1. W-Cr-Ru-Pt compound WCrRuPt [Pmmm]: ML-r2SCAN bulk modulus B 261 GPa
2. SrV$_{4}$O$_{9}$ (strontium vanadium oxide) [P2/c], at 300 K: ML-r2SCAN+U κ$_{lat}$ without phonon-isotope scattering 4 W/(m K)
3. MnFeRuSn [I-4m2]: ML-r2SCAN predicted bandgap 0.0 eV
4. Sr-Ti-Mg compound SrTi$_{3}$Mg$_{5}$ [Imma]: ML-r2SCAN ΔE$_{f}$ 0.1 eV per atom
5. CaFeN (calcium iron nitride) [P4$_{2}$/mmc], (101) surface: ML-PBEsol surface energy σ 1.4 J/m^2
6. melt-quenched amorphous Si$_{19.7}$La$_{18.9}$Y$_{1.6}$O$_{38.8}$N$_{20.9}$: ML-HSE06 (remark: a learned potential made the glass) predicted band gap E$_{g}$ including band-tail states 4.1 eV
7. Na2HgO2 [I4/mmm], Cl on O's site: ML-r2SCAN with HSE06 band edges (remark: further charges may be stable) (0/-) level relative to the valence band maximum 2.4 eV
8. Ag$_{6}$Y$_{3}$Sb$_{2}$Se$_{2}$S$_{10}$ [P6$_{3}$/mmc]: ML-r2SCAN α$_{V}$/3 at 300 K 12 10⁻⁶/K
9. Ag3AuSiO4 [P-1]: ML-r2SCAN predicted bandgap 0.8 eV
10. Fe2Rh [I4/mmm], (112) surface: ML-r2SCAN WF 4.3 eV
11. melt-quenched amorphous Si$_{25.2}$Al$_{7.7}$Y$_{2.1}$O$_{65}$: an ML model of a learned potential mass density 2.4 g/cm3
12. Sc$_{3}$Na$_{4}$AsSe$_{8}$ [R$\bar{3}$m]: ML-HSE06 predicted bandgap 2.2 eV